Crystal; Symmetry; Functional; Remark; Estimated band gap [eV]
RbTlSO4; Cmcm; ML-HSE06; -; 5.03
Y17Zr6MoO36; P1; ML-HSE06; -; 1.36
Nb3V2Te4; Cm; ML-HSE06 with spin-orbit coupling; -; 0.00
Dy3ReO7; C2221, orthorhombic; ML-HSE06; 4f levels left out; 1.67
BaMnTeO6; C2, monoclinic; ML-HSE06; -; 3.84
C32H28Cl4AuN6O2; P-1, triclinic; ML-HSE06; -; 1.63
BiPdIn2S6; P21/m, monoclinic; ML-HSE06; -; 0.35
BaSr2S3; Immm, orthorhombic; ML-GW (G0W0@r2SCAN); -; 4.13
Ba2SrRu2O9; Pnma, orthorhombic; ML-HSE06; -; 1.78
Rb3Ca3IO8; R-3m, rhombohedral; ML-HSE06; -; 3.23
Cu3Au5O4; R-3m, rhombohedral; ML-HSEsol; -; 0.77
Rb3Li2GeAs3; C2/m, monoclinic; ML-HSE06+D3; -; 1.18